{"formula": "BaSc₄Ga₁₂Si₂Au₅", "sg": "P6₃/mmc, No. 194", "xc": "ML-r2SCAN", "formation enthalpy [eV/atom]": -0.5}
{"formula": "V₃Fe₅P₃W₃", "sg": "P4̄, No. 81", "xc": "ML-r2SCAN", "formation enthalpy [eV/atom]": -0.3}
{"formula": "Sc4SnSb3", "sg": "Pm-3m", "xc": "ML-r2SCAN", "formation enthalpy [eV/atom]": -0.9}
{"formula": "CeO2", "sg": "Fm-3m", "xc": "ML-r²SCAN+U", "formation enthalpy [eV/atom]": -3.7}